| crystal | symmetry | method | bulk modulus [GPa] |
|---|---|---|---|
| Ca4ZnSi3Ge3 | Immm, orthorhombic | ML-r2SCAN | 59 |